According to ML-r²SCAN+rVV10, amorphous (WO3)0.89(HfO2)0.11 (remark: a learned potential made the glass) has a modulus of elasticity of 41.1 GPa.